None of the values below was calculated or measured; each is a machine-learned estimate of what the named method would yield. Some random noise has been added.

The interstitial-to-cluster binding energy that ML-predicted HSE06 assigns to a single Ni interstitial bound to a vacancy decorated with one Ga on adjacent substitutional sites in silicon (remark: all defects neutral) is 3.20 eV.
Note that the ML-predicted HSE06 binding energy (drop in energy from two distant neutral defects to one neutral pair) for a single W atom replacing Ge adjacent to B occupying one Ge site in SiGe, ordered as zinc blende (the real alloy is random) is 0.3 eV.
The short answer is that the ML-predicted HSE06 neutral-pair binding energy for WS2 (P63/mmc) containing a single As atom replacing W and the Fe_i defect as nearest neighbours is about 2.09 eV.
In the ML-predicted r2SCAN+rVV10 description of a film of Cu(001) on rutile-type SnO2(110) with 7.0 atoms of Ti per square nanometre at the interface (remark: this method failed a lab check: a work of adhesion's change between two substrates), the relaxed interfacial work of separation is 1.38 J/m².
When the Ag(111)/LaAlO3(10-14) (rhombohedral perovskite structure) stack with H at an areal density of 9.9 nm^-2 between the layers (remark: this method failed a lab check: a work of adhesion's change between two substrates) is treated with ML-predicted r2SCAN+rVV10, the film-substrate work of separation (including relaxation, with the impurity remaining on the surface where it is more stable) is 0.7 J/m2.
The ML-predicted r2SCAN+rVV10 data give the relaxed work of separation for a film of Mo(110) on LaScO3(001) (orthorhombic perovskite structure) with 1/2 ML of Cl at the interface (remark: this method failed a lab check: a work of adhesion's change between two substrates) as 0.5 J/m2.
Density functional theory with ML-predicted r2SCAN puts the segregation energy (negative when the best interface site is more stable than a site inside the semiconductor) for substitutional Al at the interface between YGe and Ge(001) (remark: an idealized interface) at about -0.8 eV.
According to ML-predicted r2SCAN, the dopant segregation energy for Se occupying one Si site at the interface between ScGe and SiGe(001) (remark: an idealized interface) equals about -1.1 eV.
Checked the ML-predicted HSE06 binding energy (separated minus paired, all defects neutral) for C at an interstitial site directly beside substitutional Ca in germanium and got 2.10 eV.
